Predictions of a model fitted to DFT for real and hypothetical materials

TaN(110) contact to ML ZrSe₃ by ML-r2SCAN+rVV10 → unrelaxed work of separation 3.84 J/m²
monolayer arsenene on Pb(110) by ML-r2SCAN+rVV10 → unrelaxed work of separation 0.42 J/m²
NbN(100) contact to ML GaS by ML-r2SCAN+rVV10 → unrelaxed work of separation 1.12 J/m²
NiSi₂(111) contact to ML PdSe₂ by ML-r2SCAN+rVV10 → unrelaxed work of separation 1.84 J/m²
NbC(100) contact to ML MoSe₂ by ML-r2SCAN+rVV10 → unrelaxed work of separation 0.67 J/m²
VS₂ contact to ML PbI₂ by ML-r2SCAN+rVV10 → unrelaxed work of separation 0.21 J/m²
PtTe₂ contact to ML α-In₂Se₃ (octahedral In down) by ML-r2SCAN+rVV10 → unrelaxed work of separation 0.35 J/m²
IrO₂(110) contact to ML Bi₂Te₃ by ML-r2SCAN+rVV10 → unrelaxed work of separation 1.39 J/m²
Cd(101̄0) contact to ML PtS₂ by ML-r2SCAN+rVV10 → unrelaxed work of separation 0.51 J/m²
monolayer ZrS3 on WSi2(110) by ML-r2SCAN+rVV10 → unrelaxed work of separation 1.77 J/m²
monolayer α-In2Se3 (tetrahedral In down) on Ni(100) by ML-r2SCAN+rVV10 → unrelaxed work of separation 3.63 J/m²
Pd(100) contact to ML ZrNCl by ML-r2SCAN+rVV10 → unrelaxed work of separation 0.57 J/m²